Learned estimates of DFT results:

ML-r2SCAN+rVV10 predicts that CrAg2S4 in bilayer form (remark: this method failed a lab check) has a work of separation of 0.306 J/m². ML-DFT (r2SCAN) gives the W–Sn exchange defect in V2Si2SnRh4W (space group Fm-3m) (charge: 0) an energy to exchange two nearby atoms of 0.93 eV. ML-DFT (r2SCAN) predicts that Nb and Pt on each other's sites in Nb2Pt3 (space group Immm) (charge: 0) has an energy to exchange two nearby atoms of 1.37 eV. ML-DFT (r2SCAN) predicts that melt-quenched amorphous iron-tantalum-niobium-oxygen (69 at.% Fe, 12 at.% Ta, 4 at.% Nb and 15 at.% O) (remark: a learned potential made the glass) has a formation energy of -0.24 eV/atom. ML-hybrid DFT (HSE06) predicts that CrY4OSe6 (space group Pmn2_1) has an estimated band gap of 1.73 eV. ML-r2SCAN+rVV10 gives the (530) surface of K2Te3 (space group Cmc21) a surface energy of 0.30 J/m². ML-r2SCAN+rVV10 predicts that NaF (100) [Fm-3m] on top of SiO2 (001) [I-42d] (remark: this method failed a lab check) has a work of separation of 1.12 J/m². ML-r2SCAN+rVV10 with HSE06 band edges predicts that an O_P center in CaSr2P2 (space group Ibam) (remark: further charges may be stable) has a transition level above valence band (0/-1) of 1.62 eV. ML-DD-RSH-CAM predicts that an Al_Mg center in MgRbF3 (space group P6_3/mmc) (remark: further charges may be stable) has a transition level above valence band (+1/0) of 8.97 eV. ML-r2SCAN+rVV10 gives a neutral Va_Se center in GeSbTe2Se (space group Cmc2_1) (Se-rich) a defect formation energy of 1.27 eV. ML-r2SCAN+rVV10 predicts that amorphous As6Te65Se29 (remark: a learned potential made the glass) has a formation energy of 0.10 eV/atom. ML-r2SCAN+rVV10 predicts that melt-quenched amorphous Hf13.4Zr7.5Sn7.5Al5.8O65.7 (remark: a learned potential made the glass) has a formation energy of -3.17 eV/atom.